CdSnAsP in Cc was studied in ML-r2SCAN meta-GGA, where its largest thickness coupling k2 equals 0.06 %.
Mg2SeS in P-4m2 was studied in ML-r2SCAN meta-GGA, where its largest longitudinal e equals 0.30 C/m².
a film of Pm-3m RbCaF3 (110) on R-3 Te4O9 (0001) was studied in ML-r2SCAN+rVV10 with HSE06 band edges, where its conduction offset (film less substrate) equals 2.96 eV.
Within ML-r2SCAN meta-GGA, Y4Ag2C in C2/m is found to have a resistivity times mean free path along worst axis of 38.5 ×10⁻¹⁶ Ω m².
Ta4Nb3V in P4/mmm was studied in ML-r2SCAN meta-GGA, where its predicted band gap with spin-orbit coupling equals 0.00 eV.
Within ML-r2SCAN+rVV10 shifted to the HSE06 gap, Mg2Sb2S5 in Ima2 is found to have an efficiency of an ideal solar cell 0.5 μm thick by direct absorption of 26.2 %.
Within ML-r2SCAN meta-GGA, Y2SnP in Immm is found to have a Young's modulus of 99 GPa.
Within ML-r2SCAN+rVV10, Al2In3CoI18 in C2 is found to have a magnetisation of 0.009 T.